Within ML-r²SCAN+rVV10, GeSi4Se6 (space group F-43m) is found to have a predicted volume deformation potential of the minimum direct band gap of 1.75 eV.

Within ML-r²SCAN+rVV10, Sn(SSeN)F (space group Pnma) is found to have a predicted volume deformation potential of the minimum direct band gap of 1.89 eV.

Cu1 La1 Se2 (space group P2/m, #10) was studied in ML-r²SCAN+rVV10, where its predicted volume deformation potential of the minimum direct band gap equals 1.29 eV.

TiAs4O12 (space group C2/c) was studied in ML-r2SCAN meta-GGA, where its predicted volume deformation potential of the minimum direct band gap equals -2.48 eV.

ordered Mg0.5Hg0.5S (space group P-4m2, #115) was studied in ML-r2SCAN meta-GGA, where its predicted volume deformation potential of the minimum direct band gap equals -2.69 eV.

Within ML-r²SCAN+rVV10, Cd6Te3Se2S (space group P2) is found to have a predicted volume deformation potential of the minimum direct band gap of -2.16 eV.

Cs2SrCeTe3AuSe2 (space group C2/m) was studied in ML-r²SCAN+rVV10, where its predicted volume deformation potential of the minimum direct band gap equals 0.16 eV.

Within ML-r²SCAN+U, FeGe(AsO4)2 (space group C2/c) is found to have a predicted volume deformation potential of the minimum direct band gap of -0.23 eV.

C12H12O7 (space group P-1, #2) was studied in ML-r2SCAN meta-GGA, where its predicted volume deformation potential of the minimum direct band gap equals 1.18 eV.

Ca1 O6 Sn1 Sr1 Zr1 (space group F-43m, #216) was studied in ML-r2SCAN meta-GGA, where its predicted volume deformation potential of the minimum direct band gap equals -9.42 eV.

O12 Sc4 Sn3 (space group P1, #1) was studied in ML-r2SCAN meta-GGA, where its predicted volume deformation potential of the minimum direct band gap equals -7.40 eV.

Within ML-r2SCAN meta-GGA, CdAgSeF (space group P4/nmm) is found to have a predicted volume deformation potential of the minimum direct band gap of -1.94 eV.

MnSc2S4 (space group Cm) was studied in ML-r2SCAN meta-GGA, where its predicted volume deformation potential of the minimum direct band gap equals 3.49 eV.

As4 Ge1 Si2 (space group I-42m, #121) was studied in ML-r2SCAN meta-GGA, where its predicted volume deformation potential of the minimum direct band gap equals 2.42 eV.

HfP2Se7 (space group Fddd) was studied in ML-r²SCAN+rVV10, where its predicted volume deformation potential of the minimum direct band gap equals 1.14 eV.

Within ML-r2SCAN meta-GGA, Ag4 Bi3 Cd4 F19 Se1 (space group P21, #4) is found to have a predicted volume deformation potential of the minimum direct band gap of 0.41 eV.

Ba1 Ca1 Ga4 O8 (space group Imm2, #44) was studied in ML-r2SCAN meta-GGA, where its predicted volume deformation potential of the minimum direct band gap equals -2.79 eV.

Within ML-r2SCAN meta-GGA, La3NbO7 (space group Pnma) is found to have a predicted volume deformation potential of the minimum direct band gap of 1.25 eV.

S1 Sn1 Te1 (space group P3m1, #156) was studied in ML-r²SCAN+rVV10, where its predicted volume deformation potential of the minimum direct band gap equals 0.72 eV.

Ac1 O6 Ta1 Ti1 (space group C2, #5) was studied in ML-r2SCAN meta-GGA, where its predicted volume deformation potential of the minimum direct band gap equals -0.62 eV.

NaLiTeO6 (space group Cc) was studied in ML-r²SCAN+U, where its predicted volume deformation potential of the minimum direct band gap equals -1.47 eV.

Ba1 Bi2 S4 (space group Cmcm, #63) was studied in ML-r²SCAN+rVV10, where its predicted volume deformation potential of the minimum direct band gap equals 0.89 eV.

F1 H5 N1 O4 P1 Sn1 (space group Pnma, #62) was studied in ML-r²SCAN+rVV10, where its predicted volume deformation potential of the minimum direct band gap equals 1.72 eV.

Within ML-r²SCAN+rVV10, O12H14Br2I4N2Pb (space group P21/c) is found to have a predicted volume deformation potential of the minimum direct band gap of 1.97 eV.

K3 Na2 O4 Sc1 (space group R-3m, #166) was studied in ML-r2SCAN meta-GGA, where its predicted volume deformation potential of the minimum direct band gap equals -4.56 eV.

Al6 O18 Sr7 Ti1 (space group R-3, #148) was studied in ML-r2SCAN meta-GGA, where its predicted volume deformation potential of the minimum direct band gap equals -1.56 eV.

Ag3 B1 S3 (space group C2/c, #15) was studied in ML-r2SCAN meta-GGA, where its predicted volume deformation potential of the minimum direct band gap equals 0.33 eV.

Within ML-r²SCAN+rVV10, NH4HF2 (space group Pmna) is found to have a predicted volume deformation potential of the minimum direct band gap of -3.82 eV.

Within ML-r2SCAN meta-GGA, Li3Ag3W2O6F6 (space group P-1) is found to have a predicted volume deformation potential of the minimum direct band gap of 1.35 eV.

Cr1 Ga2 O8 Sb1 (space group Cmmm, #65) was studied in ML-r²SCAN+U, where its predicted volume deformation potential of the minimum direct band gap equals -2.46 eV.

Sr10H16MnO10 (space group P2) was studied in ML-r²SCAN+U+rVV10, where its predicted volume deformation potential of the minimum direct band gap equals -0.35 eV.

Nb2Sb3O5F15 (space group Iba2) was studied in ML-r²SCAN+rVV10, where its predicted volume deformation potential of the minimum direct band gap equals -0.10 eV.